Surrogate-model predictions

According to ML-predicted r²SCAN+rVV10, P63/mmc Ta4AlC3(0001) on Fm-3m Cu(110) has a separation work of 3.86 J/m2.